Surrogate-model predictions

{"formula": "tetragonal NbTe4(100)/cubic Ag2O(110) stack", "xc": "surrogate r²SCAN+rVV10", "remark": "this method failed a lab check: work of separation", "interface separation energy [J/m²]": 1.04}